Estimates, from a fitted model

# ML-estimated lattice constant a [nm]; ML-estimated shear modulus [GPa]; ML-estimated thermal conductivity [W/(m K)]
Ce5Sn3Br (No. 193) = 0.958 28 0.98
Ni0.3744Cu0.0076Fe2.608O4 (No. 227) = 0.826 63 7.4
F-43m YPd4O = 0.5769 55 24.2
P4/nmm HoLiAs2 = 0.3984 39 12.8
AgB2Te2As (No. 119) = 0.4702 35 3.63
Gd0.3Ce0.7Ni3 (No. 194) = 0.5126 50 4.72
Sr2MgCu2Se2O2 (No. 139) = 0.4091 42 1.94
In2BiPt8 (No. 123) = 0.3986 60 12.1